| crystal | space group | case | theory | remark | result |
|---|---|---|---|---|---|
| amorphous ZrO2 with a Ni3Hf overlayer, with 4.5 O/nm² at the interface | - | - | ML-r²SCAN | a learned potential made the glass | work of separation W_sep without relaxation 3.86 J/m2 |
| cubic cobalt metal (Co) | Fm-3m, #225 | dilute-limit Au incorporation | ML-r²SCAN | - | heat of solution ΔH_sol from the pure element 1.17 eV |
| orthorhombic Hg2CuCl4 | Pnma, #62 | - | ML-r2SCAN+rVV10 | - | bulk modulus B 22.8 GPa |
| Ba0.5Sr0.5Hf0.5Sn0.5O3/AgSbO3 on Sr0.5Pb0.5HfO3(001) | - | - | an ML model of a dielectric-dependent hybrid + spin-orbit coupling | this method failed a lab check | conduction band offset of AgSbO3 with respect to Ba0.5Sr0.5Hf0.5Sn0.5O3 -4.04 eV |
| monoclinic C6H6Cl2CrN2S2 | C2/c, #15 | - | ML-r2SCAN+rVV10 | - | shear modulus G 6.8 GPa |
| orthorhombic MgInMoF6 | Imma, #74 | - | ML-r2SCAN+U | - | predicted band-gap energy 3.40 eV |
| Pr2O2Te | I4/mmm | - | ML-r2SCAN+rVV10 | without LO-TO splitting | top zone-centre optical mode 467 1/cm |
| (0 1 0) monoclinic La2Hf3Nb7VO21 surface | Cm, #8 | from the bulk band edges | ML-r²SCAN | - | valence band maximum below the vacuum level 3.74 eV |
| bilayer Nb2RbSe4 | - | - | ML-r2SCAN+rVV10 | this method failed a lab check | work of adhesion 0.357 J/m2 |
| tetragonal ScAu6Ga | I4/mmm, #139 | - | ML-r²SCAN | - | formation energy -0.35 eV/atom |
| H2BOF3·H2O | P21/c | - | ML-HSE06 | - | ε_∞ 1.91 |
| amorphous Si83O8La9 oxynitride with 33% N | - | - | an ML model of a learned potential | - | density ρ 3.02 g/cc |